ML-r²SCAN+rVV10 gives RuIn3(101) deposited on As2Se3(010) (remark: this method failed a lab check) a work of interfacial separation of 1.01 J/m^2.